Learned estimates of DFT results for real and hypothetical materials

compound, method, remark, unrelaxed W_sep [J/m2]
Bi3W/amorphous Al2O3, ML-r²SCAN, a learned potential made the glass, 0.19